Surrogate-model predictions

[ML-estimated HSE06] SiC (space group F-43m), Ti migration by the interstitial mechanism, 3C, charge +1: migration barrier = 2.37 eV
[estimated HSE06] HfO2 (space group Pca2_1), molybdenum–zirconium complex (Mo_Hf–Zr_Hf) (remark: shallow levels aren't counted): (-5/-6) charge transition level above the VBM = 5.97 eV
[ML-HSE06] α-Al2O3 (space group R-3c), silver–niobium complex (Ag_Al–Nb_Al) (remark: shallow levels aren't counted): (+2/+1) charge transition level below the CBM = 7.58 eV